Predictions of a model fitted to DFT for materials that may not exist (not calculations).

Crystal & Space group & Theory & Net moment [μB per atom] \\
\hline
monoclinic K2Sb4S7 & C2/c & ML-HSE06+D3 & 0.000 \\